Compound	Space group	Case	Theory	Remark	Result
LaAlO₃/SrHfO₃ grown on LaScO₃(001)	-	-	an ML model of a dielectric-dependent hybrid + spin-orbit coupling	this method failed a lab check	valence-band edge of the first layer above that of the second layer 0.63 eV
Te₂Co₄AlSi₃	P1, No. 1	-	ML-DFT-r2SCAN	-	bulk modulus 113 GPa
Zn3WN4	Pbca	(120) surface	ML-DFT-r2SCAN	-	surface energy σ 1.01 J m⁻²
In₃AlS₆	I4₁/amd, No. 141	Be dopant on an Al site	ML-r2SCAN+rVV10 with HSE06 band edges	further charges may be stable	(0/+1) level relative to the valence band maximum 0.41 eV